# Properties predicted by machine learning

## rhombohedral Tl<sub>6</sub>IrTe<sub>2</sub> (R-3)
ML-r2SCAN+rVV10 results
ΔH<sub>f</sub>: -0.12 eV per atom